The following values are all machine-learning estimates of the named functional's results, rather than calculations or measurements. Some random noise has been added.

The binding energy (energy released when two neutral defects form a neutral pair) that ML-HSE06 assigns to one Cu atom in an interstitial position next to the Nb-on-Mo substitution in MoS2 (P63/mmc) is 1.5 eV.
Going by ML-r2SCAN, the work of separation (relaxed, with the impurity staying on whichever surface gives the lower energy) for the Pd(001)-on-X2 oxyorthosilicate-type Y2SiO5(-111) interface carrying 5.3e14 B atoms per square centimetre (remark: not checked against measurements) should be about 0.91 J/m².
With exchange and correlation described by ML-HSE06, the pair dissociation energy (energy needed to split the neutral pair into isolated neutral defects) for a single Cd atom replacing Mo paired with the Mn adatom at nearest-neighbour distance in monolayer MoSe2 is 2.83 eV.
In the case of the W(110)/rock salt-type TaN(001) boundary decorated with 13.5 atoms/nm² of H (remark: this method has passed no lab check, and failed one on pairs that react), the work of separation (relaxed, with the impurity staying on whichever surface gives the lower energy) from ML-r2SCAN+rVV10 is 1.9 J/m2.
The ML-r2SCAN data give the segregation energy (energy change on moving the dopant from inside the semiconductor to its most stable interface site) for S at a site normally held by Si at the interface of ZrW2 on Si(111) (remark: an idealized interface) as -2.4 eV.
This section concerns the Ta interstitial with the Au-on-In substitution as its nearest neighbour in InGaZnO4 (P2/m) (remark: all defects neutral), whose defect-defect binding energy in ML-HSE06 is 4.5 eV.
According to ML-HSE06, the pair binding strength (energy by which the neutral pair lies below its separate neutral constituents) for the first-neighbour pair formed by N at an interstitial site and the H interstitial in ZnSe equals 4.44 eV.
According to ML-r2SCAN, the interfacial segregation energy for an extra Ag atom between lattice sites in the interfacial region of amorphous Al0.7Ca0.3O1.35/SiGe3(001) (remark: an idealized interface; a learned potential made the glass) equals about -1.79 eV.
[ML-r2SCAN] The dopant segregation energy (positive if the dopant prefers the semiconductor interior to every interface site) for a single Au interstitial at the interface of Yb3Si5 on Ge(001) (remark: an idealized interface) is -1.9 eV.
As for the Cu3Au(111)/MgO(001) (rock salt structure) boundary decorated with 3.0e14 atoms/cm² of S (remark: not checked against measurements), the work of separation after relaxation with ML-r2SCAN comes out at about 0.21 J/m2.
Q: What is the ML-r2SCAN work of separation (relaxed, with the impurity staying on whichever surface gives the lower energy) for Ba(110) bonded to VC(110) (rock salt structure) with 3.7 H atoms per square nanometre in between (remark: not checked against measurements)? A: 2.20 J/m2.
Checked the ML-HSE06 total association energy (energy released when the vacancy and all dopants come together, all species neutral) for a vacancy whose nearest neighbours include one In and one As in silicon and got about 3.93 eV.
The ML-r2SCAN data give the dopant segregation energy (best interface site relative to the semiconductor interior, negative if the interface is preferred) for Sn occupying one Si site at the amorphous Al0.6Si0.4O1.7/Si(001) interface (remark: an idealized interface; a learned potential made the glass) as 0.0 eV.
Q: What is the ML-r2SCAN dopant segregation energy (best interface site relative to the semiconductor interior, negative if the interface is preferred) for substitutional Zn on the Si site where amorphous Y0.8Al0.2O1.5 meets Si(001) (remark: an idealized interface; a learned potential made the glass)? A: about -0.1 eV.
For Mn at an interstitial site at the interface that Si(111) forms with HfRh (remark: an idealized interface), we find the ML-r2SCAN best-site segregation energy (interface minus semiconductor interior) to be -2.6 eV.
